Values estimated by a neural network.

ML-r2SCAN+rVV10 run on pyrite-type PdSb2(100) on a hexagonal ScB2(10-11) substrate finished: CPD = 0.89 eV
ML-r2SCAN+rVV10 run on face-centered cubic Pt(111) on a cubic SrMg(100) substrate finished: CPD = 2.61 eV
ML-r2SCAN+rVV10 run on cubic Ir(111) on a tetragonal ZrS(001) substrate finished: CPD = 2.30 eV
ML-r2SCAN+rVV10 run on orthorhombic ZrPtGe(100) on a hexagonal TaSi2(0001) substrate finished: CPD = -0.74 eV
ML-r2SCAN+rVV10 run on Cu3Au-type NbIr3(110) on a fcc Cu(110) substrate, coincidence cell 4 finished: CPD = 0.04 eV
ML-r2SCAN+rVV10 run on orthorhombic ZrPtGe(001) on a trigonal NiTe2(0001) substrate finished: CPD = -0.11 eV
ML-r2SCAN+rVV10 run on CrSi2-type NbGe2(0001) on a body-centered cubic W(110) substrate finished: CPD = -0.64 eV
ML-r2SCAN+rVV10 run on hexagonal Ti3Se4(10-10) on a cubic AuZn(100) substrate finished: CPD = -0.94 eV
ML-r2SCAN+rVV10 run on hexagonal VB2(10-11) on a hexagonal Ru(10-10) substrate finished: CPD = -0.10 eV
ML-r2SCAN+rVV10 run on Fm-3m TiC(100) on P-6m2 MoP(0001) finished: CPD = 0.40 eV
ML-r2SCAN+rVV10 run on hexagonal LiPd(10-10) on a fcc Ni(100) substrate finished: CPD = -0.46 eV
ML-r2SCAN+rVV10 run on hexagonal YSi2(10-11) on a B32 LiGa(110) substrate, coincidence cell 3 finished: CPD = 0.04 eV